Rough figures, taken from calculations and perturbed at random

| Compound | Space group | System | Functional | Remark | Result |
|---|---|---|---|---|---|
| α-Al2O3 | R-3c | Hf on Al's site next to N on O's site | approximate HSE06 | - | complex binding energy for Hf_Al′ + N_O′ -> (Hf_Al-N_O)′′ (positive if bound) 0.28 eV |
| monoclinic HfO₂ | P2₁/c | nearest-neighbor La_Hf–Ta_Hf pair | approximate HSE06 | - | complex binding energy for Fermi level in the middle of the gap (positive if bound) 0.31 eV |
| monoclinic Ga₂O₃ | - | nearest-neighbor C_O–N_O pair | approximate HSE06 | - | complex binding energy for C_O••• + N_O× -> (C_O-N_O)••• (positive if bound) 2.69 eV |
| wurtzite GaN | - | nearest-neighbor C_Ga–O_N pair | approximate HSE06 | - | complex binding energy for Fermi level at the valence band maximum (positive if bound) 0.78 eV |
| alpha-quartz SiO2 | P3221 | As on Si's site next to S on O's site | approximate HSE06 | - | complex binding energy for As_Si• + S_O× -> (As_Si-S_O)• (positive if bound) 1.08 eV |
| 4H-SiC | - | nearest-neighbor O_C–P_C pair | approximate HSE06 | - | complex binding energy for Fermi level in the middle of the gap (positive if bound) -0.49 eV |
| monoclinic InGaZnO₄ | P2/m | nearest-neighbor Hf_In–V_Ga pair, ordered arrangement of the alloy atoms | approximate HSE06 | Hf_In–v_Ga can rearrange into a lower defect; v_Ga(-2) can rearrange into a lower defect; v_Ga can rearrange into a lower defect | complex binding energy for Hf_In• + V_Ga′′ -> (Hf_In-V_Ga)′ (positive if bound) 0.8 eV |